Estimates only: a machine-learned model predicted what each named method would give, and no value below is a calculation or measurement. Some random noise has been added.

Entry for the AuZn (relaxed from COD 1510322)/Ge(001) interface with Mg on a host lattice site (remark: an idealized interface): surrogate r2SCAN interface segregation energy (referenced to the dopant inside the semiconductor, negative if the best interface site attracts it) = -1.9 eV.
We report the surrogate r2SCAN segregation energy (minimum dopant energy over interface sites minus its energy within the semiconductor) for the a-PrYO3/Ge(001) heterointerface hosting Sb occupying one Ge site (remark: an idealized interface; a learned potential made the glass) as about -0.6 eV.
Checked the surrogate HSE06 pair binding energy (> 0 is attractive) for neutral pair from neutral constituents for the fluorine–silicon complex (F_O–Si_O) in bixbyite indium(III) oxide (Ia-3) and got about 0.37 eV.
The table lists the surrogate r2SCAN interface segregation energy (lowest-energy interface site minus semiconductor bulk site) for the TaV2/Si(110) interface with Be substituting for Si (remark: an idealized interface) as -2.0 eV.
The surrogate HSE06 pair binding energy (isolated defects minus complex) for neutral pair from neutral constituents for a vacancy of O next to interstitial Zr in Cu2O (Pn-3m) is 1.11 eV.
Note on a vacancy whose nearest neighbours include two N in diamond cubic silicon (Fd-3m) after capturing Ru at an interstitial site (remark: all defects neutral): interstitial trapping energy with surrogate HSE06 is 1.9 eV.
Note that the surrogate HSE06 binding energy of the complex (energy released on pairing) for neutral defects for the Cl-Re pair (Cl_C–Re_Si) in zinc-blende SiC is 2.0 eV.
The value we adopt for the surrogate HSE06 binding energy (neutral defects, > 0 is attractive) of a vacancy of Cd next to Li on Cd's site in zinc-blende CdTe (F-43m) is -0.6 eV.
The surrogate r2SCAN number for the interfacial segregation energy (energy at the preferred interface site, taking the semiconductor interior as zero) of one P atom in place of a host Ge atom placed at the CoSi2-on-Ge(111) interface (remark: an idealized interface) is -1.1 eV.
Here the pairing energy (neutral defects, > 0 is attractive) for Bi on Ge's site next to interstitial Co in diamond-cubic Ge (Fd-3m) is given by surrogate HSE06 as 0.4 eV.
Our surrogate HSE06 estimate of the neutral-pair binding energy (positive when the pair is more stable than its separate neutral parts) for a complex of substitutional C on the S site and Bi at a site normally held by S at nearest-neighbour separation in single-layer WS2 is 0.8 eV.
Note on a titanium–zinc defect pair (Ti<sub>i</sub>–Zn<sub>i</sub>) in zinc-blende GaP: pair binding energy (neutral pair from neutral constituents, positive means attraction) with surrogate HSE06 is about 0.42 eV.
For the bulk-to-interface segregation energy of a single Li interstitial located at the SiGe(110)/Tm boundary (remark: an idealized interface), surrogate r2SCAN yields about -1.0 eV.
With surrogate r2SCAN, the interface segregation energy (referenced to the dopant inside the semiconductor, negative if the best interface site attracts it) for the Co_i defect at the interface that Ge(111) forms with YRh5 (remark: an idealized interface) is -2.1 eV.
Within surrogate r2SCAN+rVV10, the work of separation (relaxed, with the impurity staying on whichever surface gives the lower energy) for Sn(100) on Mo2B(101) with Mn impurities at 5.8e14 cm⁻² where the two meet (remark: this method has passed no lab check, and failed one on pairs that react) comes to 3.35 J/m2.
Method: surrogate r2SCAN+rVV10; property: relaxed separation work; structure: the Fe(110)/NaCl(110) stack with S impurities at 4.6e14 cm⁻² between the layers (remark: this method failed a lab check: a work of adhesion's change between two substrates); value: 0.44 J/m2.
Within the surrogate HSE06 approximation, the binding energy for neutral defects (positive if bound) for the Au_C–Y_C pair in diamond (C) takes the value 2.0 eV.
